{"formula": "Ba15Ra3SrO19", "sg": "Pm-3m", "xc": "ML-r²SCAN+U", "enthalpy of formation [eV/atom]": -2.76}
{"formula": "I-42d CuAlSe2(110) on Ia-3 Pr2O3(100)", "xc": "ML-r²SCAN+rVV10 with HSE06 band edges", "remark": "4f levels left out", "valence-band offset (CuAlSe2 minus Pr2O3) [eV]": 1.68}
{"formula": "zinc sulfide", "sg": "F-43m", "case": "Al_Zn", "xc": "ML-r²SCAN with HSE06 band edges", "remark": "further charges may be stable", "(+1/0) thermodynamic transition level above the valence band edge [eV]": 3.37}
{"formula": "Mg4Ti3IrO12", "sg": "P4/m", "xc": "ML-r²SCAN+U", "remark": "without LO-TO splitting", "highest Γ-point phonon frequency [1/cm]": 778}
{"formula": "Sr5Ta4O15", "sg": "P-3m1", "case": "Sr migration by the vacancy mechanism, charge: 2, path: the easiest", "xc": "ML-r²SCAN on a learned potential's paths", "migration barrier Em [eV]": 0.77}
{"formula": "niobium gallium carbide", "sg": "P63/mmc", "xc": "ML-r2SCAN meta-GGA", "intrinsic resistivity at 300 K [μΩ-cm]": 22.5}
{"formula": "I-42m Cu2ZnSiTe4(001) on R-3c LaAlO3(01-12)", "xc": "ML-r²SCAN+rVV10", "remark": "this method failed a lab check", "interface separation energy [J m-2]": 1.01}
{"formula": "Mg2VO2(RhO3)", "sg": "I41md", "xc": "ML-r²SCAN+U and HSE06", "static dielectric constant": 14.7}